Output of a DFT surrogate.

## TaNbGe in Pnma
ML-r2SCAN results
single-crystal elastic constant C13: 110 GPa

## Sc6MgPd5 in Immm
ML-r2SCAN results
optical absorption per unit volume of a small spherical particle in water between 700 and 1350 nm: 7.54 μm²/μm³

## Zr4Te8F in P3m1
ML-HSE06 results
estimated energy gap including spin-orbit interaction: 0.00 eV

## Al2MnRhO6 in P1
ML-r2SCAN+U and HSE06 results
maximum k_t²: 1.29 %

## HgBeS2 in P-4m2
ML-r2SCAN+rVV10 and r2SCAN results
largest thin-film piezoelectric coefficient e31,f: 0.55 C/m2

## CoSi3Ni2Au6O5 in Amm2
ML-r2SCAN results
energetic preference for ferromagnetism over the lowest-lying alternative ordering: -4 meV per magnetic atom

## ScV2Al in P63/mmc
ML-r2SCAN results
E_coh: 4.44 eV/atom

## Ba2NdAlS5 in P21, at 300 kelvin
ML-r2SCAN results
κ_lat (c axis): 1.10 W/m·K

## amorphous Ga17Ge20Se63
ML-r2SCAN+rVV10 results
remark: a learned potential made the glass
average bond distance: 2.410 Å

## Na2HgO2(001) covered by Zr(10-11)
ML-r2SCAN+rVV10 results
smallest cross-interface atomic separation: 1.99 Å

## Sr3CaO4 in Cmmm, vanadium incorporated on the calcium sublattice, at the allowed chemical potentials that minimize its formation energy
ML-r2SCAN with HSE06 band edges results
remark: further charges may be stable
defect formation energy at the valence band maximum (q = +2): -4.15 eV

## TbCu4In in F-43m
ML-r2SCAN results
unscreened plasma energy (minimum over polarisation directions): 1.29 eV